ML estimates for known or invented materials

| Formula | Symmetry | Method | Static dielectric constant |
|---|---|---|---|
| LiAsF6 | R-3 | ML-DFT (r2SCAN) | 4.9 |
| ZnCrO4 | Cmcm | ML-DFT (r2SCAN) | 10 |
| CuSi2P3 | Cmc21 | ML-r²SCAN and r²SCAN+rVV10 | 13 |
| Co2GeO3 | P-1 | ML-r²SCAN+U and HSE06 | 11 |
| RbAlTe2 | I4/mcm | ML-r²SCANh | 8 |
| Nb4Ni3Pb8O18 | P212121 | ML-r²SCAN+U | 37 |
| SrSeO4 | Pbcn | ML-DFT (r2SCAN) | 8 |
| Mg4VO5 | I4/m | ML-r²SCAN+U and HSE06 | 9 |
| Lu2HfO4S | R-3m | ML-DFT (r2SCAN) | 17 |
| Ba2YbYO6 | R-3m | ML-r²SCAN and PBEsol+U | 27 |
| Sr3CoBiO6 | R-3c | ML-r²SCAN+U and HSE06 | 17 |
| Ga4As3P | Pmm2 | ML-r²SCAN and r²SCAN+rVV10 | 13 |